Co4SnO8 (F-43m) by ML-r2SCAN -> strongest infrared line 571 cm-1
Fe3ScSrO7 (P6_3mc, hexagonal) by ML-r2SCAN -> strongest infrared line 397 cm-1